Estimates for ideal, clean interfaces

LiZn(111) (Fd-3m) deposited on K2SiF6(111) (Fm-3m) was studied in surrogate r²SCAN+rVV10 (remark: this method failed a lab check: work of separation), where its interface separation energy equals 0.44 J/m^2. Within surrogate r²SCAN+rVV10, the W(110)/FeB-type TiB(101) interface (remark: this method has passed no lab check, and failed one on pairs that react) is found to have a work of interfacial separation per unit area of 4.45 J/m^2. Mg(0001) on SiO2(101) (α-cristobalite structure) was studied in surrogate r²SCAN+rVV10 (remark: this method failed a lab check: a work of adhesion's change between two substrates), where its work of interfacial separation per unit area equals 0.17 J/m^2. P4/mcc NbTe4(100) on P63/mmc Co(0001) was studied in surrogate r²SCAN+rVV10, where its interface separation energy equals 1.45 J/m^2. NiB(110) (Cmcm) deposited on PtSi(101) (Pnma) was studied in surrogate r²SCAN+rVV10, where its interface separation energy equals 2.74 J/m^2. Pm-3m TmAu(110) on P4/mbm Nb3Si2(110) was studied in surrogate r²SCAN+rVV10, where its interface separation energy equals 3.34 J/m^2. I41/amd LuVO4(100) on Cmcm CaSO4(100) was studied in surrogate r²SCAN+rVV10, where its interface separation energy equals 1.23 J/m^2. W(110) (Im-3m) deposited on ScAlN2(110) (Pmc21) [wurtzite (10-10)] was studied in surrogate r²SCAN+rVV10 (remark: this method failed a lab check: work of separation), where its interface separation energy equals 2.59 J/m^2. Pt2Si(100) (I4/mmm) deposited on BaZnF4(010) (Cmc21) was studied in surrogate r²SCAN+rVV10 (remark: this method failed a lab check: work of separation), where its interface separation energy equals 0.47 J/m^2. Within surrogate r²SCAN+rVV10, Os(10-11) (P63/mmc) deposited on CsICl2(10-11) (R-3m) (remark: this method failed a lab check: work of separation) is found to have an interface separation energy of 1.8 J/m^2. KCl(100) (Fm-3m) deposited on SiS2(010) (Ibam) was studied in surrogate r²SCAN+rVV10, where its interface separation energy equals 0.16 J/m^2. Cmcm Pd3S(001) on I4/mcm Cr5B3(001) was studied in surrogate r²SCAN+rVV10, where its interface separation energy equals 4.06 J/m^2.